Values estimated by a neural network.

AgGaSSe (space group #9), S vacancy defect, at the allowed chemical potentials that minimize its formation energy / ML-r2SCAN with HSE06 band edges (remark: further charges may be stable) / defect formation energy ΔHD,q (q = +2, EF = EV) 0.60 eV
LiRaYS3 (space group Fmm2), S on Li's site, in the growth that favours it most / ML-r2SCAN+rVV10 with HSE06 band edges (remark: further charges may be stable) / defect formation energy ΔHD,q (q = +2, EF = EV) -0.02 eV
gallium orthotantalate (space group #12), Ti dopant on a Ta site, at the allowed chemical potentials that minimize its formation energy / ML-r2SCAN with HSE06 band edges (remark: further charges may be stable) / defect formation energy ΔHD,q (q = +2, EF = EV) -0.04 eV
CdHg3S4 (space group #121), Hg-on-Cd antisite, at the allowed chemical potentials that minimize its formation energy / ML-r2SCAN+rVV10 with HSE06 band edges (remark: further charges may be stable) / defect formation energy ΔHD,q (q = +2, EF = EV) 0.24 eV
Ba2CaP4Sc2 (space group #12), Ca-on-Ba antisite, at the allowed chemical potentials that minimize its formation energy / ML-r2SCAN+rVV10 with HSE06 band edges (remark: further charges may be stable) / defect formation energy ΔHD,q (q = +2, EF = EV) 1.13 eV
Sr2YSbO6 (space group P21/c), N on Sb's site, in the growth that favours it most / ML-r2SCAN with HSE06 band edges (remark: further charges may be stable) / defect formation energy ΔHD,q (q = +2, EF = EV) 3.29 eV
SiC (space group P63mc), C on Si's site, in the growth that favours it most / ML-r2SCAN with HSE06 band edges (remark: further charges may be stable) / defect formation energy ΔHD,q (q = +2, EF = EV) 3.71 eV
Ga3AlO6 (space group R-3), N on O's site, in the growth that favours it most / ML-r2SCAN with HSE06 band edges (remark: further charges may be stable) / defect formation energy ΔHD,q (q = +2, EF = EV) -0.06 eV
Ca2ZnSe3 (space group Cc), Zn on Ca's site, in the growth that favours it most / ML-r2SCAN+rVV10 with HSE06 band edges (remark: further charges may be stable) / defect formation energy ΔHD,q (q = +2, EF = EV) 0.26 eV
potassium orthotungstate (space group #12), K vacancy defect, at the allowed chemical potentials that minimize its formation energy / ML-r2SCAN with HSE06 band edges (remark: further charges may be stable) / defect formation energy ΔHD,q (q = +2, EF = EV) 1.55 eV
BaLi(BO3)F2 (space group P63/m), Li vacancy, in the growth that favours it most / ML-r2SCAN with HSE06 band edges (remark: further charges may be stable) / defect formation energy ΔHD,q (q = +2, EF = EV) 1.62 eV
GaLiO4Ti (space group #158), N dopant on an O site, at the allowed chemical potentials that minimize its formation energy / ML-r2SCAN with HSE06 band edges (remark: further charges may be stable) / defect formation energy ΔHD,q (q = +2, EF = EV) -0.45 eV